Predictions of a model fitted to DFT for known or invented materials:

Si6O10N10F2 (space group P2_1/c), fluorine–oxygen anti-site defect pair, charge: 0 / ML-r2SCAN+rVV10 / E_f (close antisite pair) 0.84 eV
ordered Mg0.5Zn0.5Se0.5S0.5 (space group P3m1), Au_Mg, in the growth that favours it most / ML-r2SCAN with HSE06 band edges (remark: further charges may be stable) / energy of defect formation with the Fermi level at the gap centre 0.88 eV
V2O5 (space group Fdd2), H_i, in the growth that favours it most / ML-r2SCAN with HSE06 band edges (remark: further charges may be stable) / energy of defect formation with the Fermi level at the gap centre -0.30 eV
BaCaSiS4 (space group Pna21), neutral Si vacancy, Si-rich / ML-r2SCAN+rVV10 / formation energy E_f 4.74 eV